Task: estimate the ML-r2SCAN+rVV10 result for BiAlRb2 (#11).
Answer: energy separation between the two highest valence bands 0.09 eV

Task: estimate the ML-DFT-r2SCAN result for In4GaIrSc2 (#123).
Answer: ρ0λ along the best axis 15 ×10⁻¹⁶ Ω m²

Q: What does ML-DFT-r2SCAN give for Sn7AgCu7Fe28Ba4 (#111)?
A: The Pugh's ratio B/G is 2.3.

Task: estimate the ML-r2SCAN+U result for V2Mn2TiP2O13 (#2).
Answer: spin-wave bandwidth 16 meV